Note: every value here is a machine-learned estimate of the named method's result; none was calculated or measured. Some random noise has been added.

The ML-predicted DFT (r2SCAN) result for the relaxed film-substrate work of separation of the Pb(001)/Ta-terminated aluminium diboride-structured TaB2(0001) boundary decorated with 1.50 ML of N (remark: not checked against measurements) is 0.5 J m⁻².
This section concerns Zr replacing Si neighboring Pt at an interstitial site in zinc-blende SiGe (chemically ordered alloy), whose pairing energy for neutral defects (energy cost of separating the pair) in ML-predicted hybrid DFT (HSE06) is about 1.7 eV.
Going by ML-predicted DFT (r2SCAN), the interfacial segregation energy (energy at the preferred interface site, taking the semiconductor interior as zero) for the N-on-Si substitution at the buried interface of TaRh3-covered Si(001) (remark: an idealized interface) should be about -3.57 eV.
The ML-predicted hybrid DFT (HSE06) prediction for the pair binding energy for neutral pair from neutral constituents (positive = bound) of Li on Ge's site next to interstitial Ag in rutile GeO2 (P42/mnm) is 5.35 eV.
System: the Cr(110)/N-terminated TaN(0001) (tungsten carbide type) boundary decorated with 1.1e15 atoms/cm² of N (remark: not checked against measurements); functional: ML-predicted DFT (r2SCAN); relaxed work of separation (cost per unit area of detaching the film, with the impurity on the more favourable face): about 1.1 J m⁻².
For Re on Si's site next to interstitial Na in zinc-blende SiGe (F-43m, an ordered alloy), we find the ML-predicted hybrid DFT (HSE06) pairing energy (neutral pair from neutral constituents, isolated defects minus complex) to be 1.17 eV.
